| Compound | Symmetry | Case | Functional | Formation energy E_f [eV] |
|---|---|---|---|---|
| BaMn2AsP | I4mm | neutral Mn vacancy, Mn-rich | ML-r2SCAN+rVV10 | 1.8 |